Estimated by a model fitted to DFT

1. hexagonal LiPd(0001)/cubic LaRu2(111) interface: ML-r2SCAN+rVV10 work of separation 2.8 J/m²
2. Pm-3m HoTl(110) on P-1 HfZrO4(001) [baddeleyite (001)]: ML-r2SCAN+rVV10 (remark: this method failed a lab check: work of separation) work of separation 1.9 J/m²